Machine-learning estimates, not calculations

{"compound": "4H-SiC", "system": "Zn_C–C_Si pair", "method": "ML-predicted hybrid DFT (HSE06)", "complex binding energy (Fermi level in the middle of the gap, energy cost of separating the pair) [eV]": 1.93}
{"compound": "rutile GeO2", "space_group": "P42/mnm", "system": "Va_O–Nb_Ge pair", "method": "estimated hybrid DFT (HSE06)", "complex binding energy (Nb_Ge^+1 + Va_O^0 ⇌ (Nb_Ge–Va_O)^+1, energy cost of separating the pair) [eV]": 0.25}
{"compound": "Si-I", "system": "Cl_i–Ag_Si pair", "method": "ML-predicted hybrid DFT (HSE06)", "complex binding energy (Fermi level in the middle of the gap, energy cost of separating the pair) [eV]": 1.06}
{"compound": "wurtzite GaN", "system": "vanadium at an interstitial site neighboring a Zr-on-Ga substitution", "method": "ML-estimated hybrid DFT (HSE06)", "complex binding energy (Zr_Ga^+1 + vanadium_i^0 ⇌ (Zr_Ga–vanadium_i)^+1, energy cost of separating the pair) [eV]": 0.5}
{"compound": "β-Ga2O3", "system": "Be_i–Ca_Ga pair", "method": "surrogate hybrid DFT (HSE06)", "complex binding energy (Ca_Ga^0 + Be_i^+2 ⇌ (Ca_Ga–Be_i)^+2, energy cost of separating the pair) [eV]": 0.54}
{"compound": "fluorite-type CaF2", "system": "vanadium diffusing interstitially, triply positive", "method": "ML-estimated hybrid DFT (HSE06)", "migration barrier [eV]": 2.15}
{"compound": "α-Al2O3", "system": "Sn_Al–Ga_Al pair", "method": "surrogate hybrid DFT (HSE06)", "complex binding energy (Ga_Al^0 + Sn_Al^+1 ⇌ (Ga_Al–Sn_Al)^+1, energy cost of separating the pair) [eV]": 0.03}
{"compound": "C", "space_group": "Fd-3m", "system": "Be_i–Hf_C pair", "method": "ML-estimated hybrid DFT (HSE06)", "complex binding energy (Hf_C^0 + Be_i^+1 ⇌ (Hf_C–Be_i)^+1, energy cost of separating the pair) [eV]": 0.46}
{"compound": "wurtzite AlN", "system": "N_i–Li_i pair", "method": "estimated hybrid DFT (HSE06)", "complex binding energy (Li_i^+1 + N_i^+1 ⇌ (Li_i–N_i)^+2, energy cost of separating the pair) [eV]": -0.46}
{"compound": "zinc-blende GaAs", "space_group": "F-43m", "system": "Ni_i–As_Ga pair", "method": "ML-estimated hybrid DFT (HSE06)", "complex binding energy (neutral defects, energy cost of separating the pair) [eV]": 0.51}
{"compound": "m-ZrO2", "system": "Na_i–Ti_Zr pair", "method": "estimated hybrid DFT (HSE06)", "complex binding energy (Ti_Zr^-1 + Na_i^+1 ⇌ (Ti_Zr–Na_i)^0, energy cost of separating the pair) [eV]": 0.68}
{"compound": "anatase TiO2", "space_group": "I41/amd", "system": "Mn_i–F_O pair", "method": "ML-predicted hybrid DFT (HSE06)", "remark": "shallow levels aren't counted", "(+5/+6) level relative to the valence band maximum [eV]": 1.09}
{"compound": "zinc-blende GaP", "space_group": "F-43m", "system": "Ni_i–Va_Ga pair", "method": "surrogate hybrid DFT (HSE06)", "remark": "shallow levels aren't counted", "(−3/−2) level relative to the valence band maximum [eV]": 1.79}
{"compound": "zinc-blende BAs", "system": "diffusion of the Ni_B-Va_B complex, doubly negative", "method": "surrogate DFT (r2SCAN)", "migration barrier [eV]": 3.41}
{"compound": "monoclinic HfO2", "space_group": "P21/c", "system": "Y on Hf's site next to interstitial O", "method": "ML-estimated hybrid DFT (HSE06)", "remark": "shallow levels aren't counted", "(−1/0) level relative to the valence band maximum [eV]": 1.21}
{"compound": "InGaZnO4", "space_group": "P2/m", "system": "Zn_Ga–B_In pair, an ordered alloy", "method": "ML-estimated hybrid DFT (HSE06)", "remark": "shallow levels aren't counted", "(+1/+2) level relative to the valence band maximum [eV]": 0}